Sr2PdGe2Si (Fmmm) was studied in ML-r²SCAN, where its width of the hyperbolic region equals 0.000 eV.
Within ML-r²SCAN, Sr3ZnAu3 (Imm2, orthorhombic) is found to have a width of the hyperbolic region of 0.000 eV.
BaRhSi3 (I4mm) was studied in ML-r²SCAN, where its width of the hyperbolic region equals 0.000 eV.
Within ML-r²SCAN, Mg4Au2Sn (R-3m) is found to have a width of the hyperbolic region of 0.000 eV.
Within ML-r²SCAN, Ga6RhIr (Pmm2, orthorhombic) is found to have a width of the hyperbolic region of 0.000 eV.
BaCa2Mg4 (Immm, orthorhombic) was studied in ML-r²SCAN, where its width of the hyperbolic region equals 0.000 eV.
Ba2ScAg2 (C2/m, monoclinic) was studied in ML-r²SCAN, where its width of the hyperbolic region equals 0.000 eV.
Within ML-r²SCAN, Nb9Al2Co3C6F4 (R3m, rhombohedral) is found to have a width of the hyperbolic region of 0.010 eV.
Within ML-r²SCAN, YPd5Au2 (Pbam, orthorhombic) is found to have a width of the hyperbolic region of 0.000 eV.
Zr12Be2In5Pt5 (P2/m) was studied in ML-r²SCAN, where its width of the hyperbolic region equals 0.000 eV.
Y3Au2Cd4 (C2/m) was studied in ML-r²SCAN, where its width of the hyperbolic region equals 0.000 eV.
Zr5CoAg4 (P4/mmm) was studied in ML-r²SCAN, where its width of the hyperbolic region equals 0.000 eV.